Calculated results with some random noise added

m-HfO$_2$, Cu interstitial defect complexed with C on the O site (Cu$_\text{i}$–C$_\text{O}$)
functional: approximate hybrid DFT (HSE06)
remark: a level of C_O–Cu_i may be missing
E$_b$ (neutral defects, isolated defects minus complex): 3.36 eV